| Compound | Space group | Theory | Electron band mass [m0] |
|---|---|---|---|
| cubic NbBiBa2O6 | Pn-3 | ML-r2SCAN meta-GGA | 0.79 |
| rhombohedral CsYRb2Cl6 | R3 | ML-r2SCAN+rVV10 | 2.47 |
| monoclinic Ca2InGa2GeTi2O12F | P2_1/m | ML-r2SCAN, without spin-orbit coupling, over all directions | 2.26 |
| triclinic C2H9AsN4O4S | P-1 | ML-r2SCAN+rVV10 | 3.7 |
| trigonal PtPbTeO6 | P-31c | ML-r2SCAN meta-GGA | 1.16 |
| Nb3Sb(CrO4)6 | R3 | ML-r2SCAN meta-GGA | 5.8 |
| AgPI4 | P2/m | ML-r2SCAN+rVV10 | 0.49 |
| BaBrCl | P3m1 | ML-r2SCAN+rVV10 | 0.66 |
| triclinic CoBa2V3P6O24 | P1 | ML-r2SCAN+U | 26.2 |
| monoclinic Mo6ZrRb8O24 | C2/m | ML-r2SCAN meta-GGA | 10.7 |
| orthorhombic Al4Ge3Sb4SiO24 | Cmm2 | ML-r2SCAN+rVV10 | 0.36 |
| GeSrTeS | R3m | ML-r2SCAN+rVV10 | 0.32 |